Learned estimates of DFT results for known or invented materials (not calculations)

Formula  Symmetry  Case  Theory  Remark  Result
AgMg (110) bonded to lead fluoride (111)  -  -  ML-r2SCAN+rVV10 with HSE06 band edges  -  electron barrier height 1.59 eV
In0.75Al0.25As0.625P0.375/Al0.6875Ga0.3125As0.6875Sb0.3125 heterojunction on a (001) InP substrate  -  -  ML-HSE06 + SOC  this method failed a lab check  conduction band offset (Al0.6875Ga0.3125As0.6875Sb0.3125 relative to In0.75Al0.25As0.625P0.375) 0.58 eV
bismuth (0001) bonded to lithium gallate (100)  -  -  ML-r2SCAN+rVV10 with HSE06 band edges  -  electron barrier height 1.79 eV
α-zirconium tungstate  -  nitrogen-for-oxygen substitution (N(O))  an ML model of the study of a defect (r2SCAN, against HSE06's band edges)  further charges may be stable  defect formation energy at mid-gap under the most favorable growth conditions 3.09 eV
Pt2Ni2Ga4ZnAl4Mg2  P2/m  -  ML-r2SCAN  -  plasma energy 5.24 eV
a-Hf30.8La9.7O26.2N33.3  -  -  ML-r2SCAN with HSE06's shift  a learned potential made the glass; this method failed a lab check  predicted optical band gap Eg from the Tauc plot 3.09 eV
Ca2MgP2 (01-11)  P-3m1  -  ML-r2SCAN  -  valence band maximum below the vacuum level 3.59 eV
crystalline Mo3NbN4 electrode on a-Al2O3  -  -  ML-r2SCAN  a learned potential made the glass  unrelaxed W_sep 1.53 J/m²
amorphous silicon-phosphorus-tellurium-sulfur (13 at.% Si, 15 at.% P, 51 at.% Te and 21 at.% S)  -  -  ML-r2SCAN with HSE06's shift  a learned potential made the glass; this method failed a lab check  predicted optical band gap Eg from the Tauc plot 0.81 eV
largely disordered BeTa electrode on a-Al2O3, interfacial oxygen 7 nm⁻²  -  -  ML-r2SCAN  a learned potential made the glass  unrelaxed W_sep 2.05 J/m²
boron arsenide (110) with a cobalt distannide overlayer  -  -  ML-r2SCAN  -  specific interface energy γi 1.09 J/m²
ML zirconium disulfide/titanium nitride (100) interface  -  -  ML-r2SCAN+rVV10 with HSE06 band edges  this method failed a lab check  electron barrier height 0.28 eV
AlGa3Sr  I4mm  -  ML-r2SCAN  -  plasma energy 4.78 eV
Sn4AgSc4Cs3Se12  P2  -  ML-r2SCAN  -  electron band mass 0.76 m0
InSr3B2S7  P1  -  ML-r2SCAN  -  modulus of elasticity in shear 18.6 GPa
cobalt (10-10) [P63/mmc] on a hafnium trisulfide (001) [P21/m] substrate  -  -  ML-r2SCAN+rVV10 with HSE06 band edges  this method failed a lab check  electron barrier height 0.25 eV
Cu2Zn2TiHfO10  P-1  -  ML-r2SCAN  -  predicted Eg 0.45 eV
Ga2Pt2CeBa  P-3m1  -  ML-r2SCAN  -  predicted Eg 0.00 eV
amorphous gallium-germanium-tellurium-selenium (8 at.% Ga, 11 at.% Ge, 67 at.% Te and 14 at.% Se)  -  -  ML-r2SCAN+rVV10  a learned potential made the glass  Young's modulus 20.2 GPa
ML zirconium nitride chloride/nickel ditelluride interface  -  -  ML-r2SCAN+rVV10  -  unrelaxed work of adhesion 0.22 J/m²
Mg7Hf8Y18As33  Imm2  -  ML-r2SCAN  -  modulus of elasticity in shear 52 GPa
sodium chloride (100) [Fm-3m] with an yttrium disilicide (11-20) [P6/mmm] overlayer  -  -  ML-r2SCAN+rVV10  this method failed a lab check  work of separation 0.36 J/m²
Ag4CaBa3  P4/mmm  -  ML-r2SCAN  -  predicted Eg 0.00 eV
cuprous oxide (111) [Pn-3m] with an Ir3Si (001) [I4/mcm] overlayer  -  -  ML-r2SCAN+rVV10  this method failed a lab check  work of separation 2.92 J/m²
amorphous nickel-silicon-carbon-nitrogen (27 at.% Ni, 5 at.% Si, 49 at.% C and 19 at.% N, density 2.472 g/cm³)  -  -  ML-r2SCAN+rVV10  a learned potential made the glass  Young's modulus 208 GPa
Ag5Ga7AlYLa4  P-4m2  -  ML-r2SCAN  -  E_form -0.52 eV/atom
TaNbO4  Cmmm  neutral O vacancy, O-rich  ML-r2SCAN  -  formation energy E_f 6.01 eV
bismuth oxyfluoride (001) [P4/nmm] deposited on TbNiSb (100) [F-43m]  -  -  ML-r2SCAN+rVV10 with HSE06 band edges  4f levels left out  valence band offset (BiOF relative to TbNiSb) -3.99 eV
a-Si22B6.5Zr3.4Ti2.4O65.6  -  -  ML-r2SCAN  a learned potential made the glass  zero-frequency dielectric constant 4.95
Cu3Sn (001) [Pmmn] on an antimony selenide (100) [Pnma] substrate  -  -  ML-r2SCAN+rVV10 with HSE06 band edges  this method failed a lab check  electron barrier height 0.37 eV
β-Al0.25In0.5Ga1.25O3/β-Ga0.75Al1.25O3 heterojunction on a (001) β-Al0.25Ga1.75O3 substrate  -  -  an ML model of a dielectric-dependent hybrid + SOC  this method failed a lab check  valence band offset (β-Al0.25In0.5Ga1.25O3 relative to β-Al1.25Ga0.75O3) 0.43 eV
LaSc0.25Al0.75O3/Bi0.5La0.5ScO3 heterojunction on a (001) PbGeO3 substrate  -  -  an ML model of a dielectric-dependent hybrid + SOC  this method failed a lab check  valence band offset (LaAl0.75Sc0.25O3 relative to La0.5Bi0.5ScO3) -1.00 eV